A fitted model's guesses for possibly hypothetical materials (not first-principles results)

formula  symmetry  functional  44 component of the elastic stiffness tensor in Voigt notation [GPa]
TaLa10S8NO2  R-3m  ML-r²SCAN  64.0
C8H12NNaCl10  P-1  ML-r2SCAN+rVV10  4.8
GaTiCaSrO5  C2  ML-r2SCAN+U and HSE06  61.5
AgPdLaY  F-43m  ML-r²SCAN  18.2
RhCu2Mn  P4/mmm  ML-r²SCAN  106.3
Ba(NbF6)2  P-1  ML-r2SCAN+rVV10  14.5
Rh3Ti10Se2N5  P3  ML-r²SCAN  93.7
BiInMn6  Pmn21  ML-r²SCAN  36.4
Ca3Si2O9  P212121  ML-r2SCAN+U  37.8
CoIr4Ca2Ge3  P-4m2  ML-r²SCAN  49.8
ZrTiNi  Imma  ML-r²SCAN  51.6
YLaSb6Se12  Aem2  ML-r²SCAN  15.7
AlZnSr6  I4/mmm  ML-r²SCAN  13.0
Ta2WMo  Fm-3m  ML-r²SCAN  65.8
SiMn3Cr2P6O24  P1  ML-r2SCAN+U  54.8
AlIn2PtNi  Imm2  ML-r²SCAN  47.4
ordered Ba0.375Sr0.25Ca0.375TiO3  Pm  ML-r²SCAN  84.9
Cu6IrTa2  C2/m  ML-r2SCAN+rVV10  94.1
MnNiCa2O6  P21  ML-r2SCAN+U  85.5
Ir2NiTe6  P42/mnm  ML-r2SCAN+U  44.8
Ca5VO6  C2/m  ML-r2SCAN+U  91.5
Ni3IrAs8  R-3  ML-r²SCAN  80.5
AgCo3N  Pm-3m  ML-r²SCAN  83.2
Ru12Al2Zr5MgLa10  P-42m  ML-r²SCAN  20.6
Rh2Ca3AsO9  P-3m1  ML-r2SCAN+U  78.5
ordered GeSe0.5Te0.5  R3m  ML-r2SCAN+rVV10  16.6
SnNiCu2  P4/mmm  ML-r²SCAN  63.8
La5Pd2Sc8  P4/mbm  ML-r²SCAN  27.2
Ni3BiN  I-4m2  ML-r2SCAN+rVV10  32.1
FeRu6Si5  Cmmm  ML-r²SCAN  109.9
ordered AlSb0.5As0.5  Imm2  ML-r2SCAN+rVV10  46.5
ZnFePdCu  Cmmm  ML-r²SCAN  78.7